A fitted model's guesses for real and hypothetical materials:

bilayer TcO₃F was studied in ML-r2SCAN+rVV10 (remark: this method failed a lab check), where its work of separation equals 0.28 J/m².
bilayer RbHfPO₃F(OH) was studied in ML-r2SCAN+rVV10 (remark: this method failed a lab check), where its work of separation equals 0.46 J/m².
Within ML-r2SCAN+rVV10, bilayer GeSe₂ (remark: this method failed a lab check) is found to have a work of separation of 0.26 J/m².
Within ML-r2SCAN+rVV10, bilayer NbIrTe4 (remark: this method failed a lab check) is found to have a work of separation of 0.36 J/m².
Within ML-r2SCAN+rVV10, bilayer Y2Te3 (remark: this method failed a lab check) is found to have a work of separation of 0.26 J/m².
Within ML-r2SCAN+rVV10, bilayer Cd₂Al₂S₅ (remark: this method failed a lab check) is found to have a work of separation of 0.30 J/m².
bilayer YAlBr was studied in ML-r2SCAN+rVV10 (remark: this method failed a lab check), where its work of separation equals 0.25 J/m².
bilayer MnSeS4 was studied in ML-r2SCAN+rVV10 (remark: this method failed a lab check), where its work of separation equals 0.30 J/m².
Within ML-r2SCAN+rVV10, bilayer ZrTiTe₄ (remark: this method failed a lab check) is found to have a work of separation of 0.34 J/m².
Within ML-r2SCAN+rVV10, bilayer VS₂Cl₂ (remark: this method failed a lab check) is found to have a work of separation of 0.22 J/m².
bilayer BrCl was studied in ML-r2SCAN+rVV10 (remark: this method failed a lab check), where its work of separation equals 0.23 J/m².
Within ML-r2SCAN+rVV10, bilayer TaOsS₄ (remark: this method failed a lab check) is found to have a work of separation of 0.36 J/m².
Within ML-r2SCAN+rVV10, bilayer Ag₂Cl(OH)₃ (remark: this method failed a lab check) is found to have a work of separation of 0.54 J/m².
Within ML-r2SCAN+rVV10, bilayer PbF₄ (remark: this method failed a lab check) is found to have a work of separation of 0.44 J/m².
bilayer BiAsO₃ was studied in ML-r2SCAN+rVV10 (remark: this method failed a lab check), where its work of separation equals 0.37 J/m².
Within ML-r2SCAN+rVV10, bilayer V₃TeBr₇ (remark: this method failed a lab check) is found to have a work of separation of 0.22 J/m².
bilayer SrBi₂O₄ was studied in ML-r2SCAN+rVV10 (remark: this method failed a lab check), where its work of separation equals 0.35 J/m².
Within ML-r2SCAN+rVV10, bilayer GaSiTe₃ (remark: this method failed a lab check) is found to have a work of separation of 0.27 J/m².
bilayer Nb3SiTe6 was studied in ML-r2SCAN+rVV10 (remark: this method failed a lab check), where its work of separation equals 0.36 J/m².
bilayer CrSBr was studied in ML-r2SCAN+rVV10 (remark: this method failed a lab check), where its work of separation equals 0.24 J/m².
Within ML-r2SCAN+rVV10, bilayer LuHCl (remark: this method failed a lab check) is found to have a work of separation of 0.24 J/m².
Within ML-r2SCAN+rVV10, bilayer GeAs₂S₄ (remark: this method failed a lab check) is found to have a work of separation of 0.30 J/m².
bilayer HfMnSe₄ was studied in ML-r2SCAN+rVV10 (remark: this method failed a lab check), where its work of separation equals 0.31 J/m².
bilayer Cr₃S₄ was studied in ML-r2SCAN+rVV10 (remark: this method failed a lab check), where its work of separation equals 0.37 J/m².
Within ML-r2SCAN+rVV10, bilayer Fe(OH)₂ (remark: this method failed a lab check) is found to have a work of separation of 0.59 J/m².
bilayer TaNbS2 was studied in ML-r2SCAN+rVV10 (remark: this method failed a lab check), where its work of separation equals 0.49 J/m².
bilayer TaNiTe3 was studied in ML-r2SCAN+rVV10 (remark: this method failed a lab check), where its work of separation equals 0.35 J/m².
bilayer As₂Te₂S was studied in ML-r2SCAN+rVV10 (remark: this method failed a lab check), where its work of separation equals 0.33 J/m².
bilayer CaCl₂O₄ was studied in ML-r2SCAN+rVV10 (remark: this method failed a lab check), where its work of separation equals 0.31 J/m².
bilayer MgMoTeO₆ was studied in ML-r2SCAN+rVV10 (remark: this method failed a lab check), where its work of separation equals 0.51 J/m².
bilayer YOCl was studied in ML-r2SCAN+rVV10 (remark: this method failed a lab check), where its work of separation equals 0.27 J/m².